Learned estimates of DFT results for materials that may not exist (not first-principles results):

With ML-r²SCAN+U, we obtain for Ti4VCr3O16 (space group I41md) a net magnetic moment of 0.264 μB/atom.
Calculations on ordered Ba0.5Sr0.5P2Rh3 (space group #87) with ML-r2SCAN yield a wavelength (dip in reflectance) of 578 nm.